Within ML-r²SCAN, B$_{2}$O$_{3}$ [Aea2] is found to have a predicted E$_{gap}$ of 7.71 eV.
Within ML-r²SCAN, Ti$_{5}$In$_{12}$Zn$_{2}$ [C2/m] is found to have a predicted E$_{gap}$ of 0.00 eV.
Al$_{2}$Si$_{2}$O$_{7}$ [P2$_{1}$/c] was studied in ML-r²SCAN, where its predicted E$_{gap}$ equals 6.10 eV.
VMnRuSi [F-43m] was studied in ML-r²SCAN, where its predicted E$_{gap}$ equals 0.00 eV.
Within ML-r²SCAN+U, K9In2FeO9 [Pc] is found to have a predicted E$_{gap}$ of 2.19 eV.
C$_{9}$H$_{16}$N$_{2}$O$_{7}$S [P2$_{1}$] was studied in ML-r²SCAN+rVV10, where its predicted E$_{gap}$ equals 4.56 eV.
C$_{26}$H$_{18}$Mn$_{4}$N$_{20}$Se$_{10}$ [P$\bar{1}$] was studied in ML-r²SCAN+rVV10, where its predicted E$_{gap}$ equals 0.77 eV.
W$_{2}$NiFe$_{6}$ [P$\bar{1}$] was studied in ML-r²SCAN, where its predicted E$_{gap}$ equals 0.00 eV.
Within ML-r²SCAN, Ni$_{3}$Al$_{2}$Zr$_{3}$O$_{12}$ [C2/m] is found to have a predicted E$_{gap}$ of 2.16 eV.
Within ML-r²SCAN, Al$_{9}$N$_{8}$ [P$\bar{6}$m2] is found to have a predicted E$_{gap}$ of 0.00 eV.
Within ML-r²SCAN+U+rVV10, C$_{3}$H$_{9}$F$_{6}$Te$_{3}$O$_{2}$V$_{2}$ [P222$_{1}$] is found to have a predicted E$_{gap}$ of 1.42 eV.
Within ML-r²SCAN, CoMgCr$_{2}$ [Pmmm] is found to have a predicted E$_{gap}$ of 0.00 eV.
Rh$_{2}$MnSe$_{4}$ [C2/m] was studied in ML-r²SCAN+rVV10, where its predicted E$_{gap}$ equals 0.23 eV.
Within ML-r²SCAN, AcAu3Zn2 [Cmcm] is found to have a predicted E$_{gap}$ of 0.00 eV.
ScBi$_{2}$O$_{6}$ [P$\bar{6}$2m] was studied in ML-r²SCAN, where its predicted E$_{gap}$ equals 0.00 eV.
Sr7La14MgSn3Pd8 [P4mm] was studied in ML-r²SCAN, where its predicted E$_{gap}$ equals 0.00 eV.
Within ML-r²SCAN, BeLiNaF$_{4}$ [Cmcm] is found to have a predicted E$_{gap}$ of 7.71 eV.
Within ML-r²SCAN, Ba$_{3}$B$_{2}$ [C2/m] is found to have a predicted E$_{gap}$ of 0.00 eV.
Within ML-r²SCAN+rVV10, BiSn [Pnnm] is found to have a predicted E$_{gap}$ of 0.00 eV.
Within ML-r²SCAN, Al$_{12}$CoMg$_{16}$ [Cm] is found to have a predicted E$_{gap}$ of 0.00 eV.
Within ML-r²SCAN, Rh$_{2}$Al$_{3}$La [P4/mmm] is found to have a predicted E$_{gap}$ of 0.00 eV.
Ra$_{4}$Ge$_{6}$O$_{19}$ [I23] was studied in ML-r²SCAN, where its predicted E$_{gap}$ equals 0.69 eV.
Within ML-r²SCAN+U, W$_{2}$TiZrBa$_{4}$O$_{12}$ [Cm] is found to have a predicted E$_{gap}$ of 0.82 eV.
Within ML-r²SCAN, NbTi$_{2}$ScZn$_{2}$O$_{10}$ [Pbcm] is found to have a predicted E$_{gap}$ of 2.88 eV.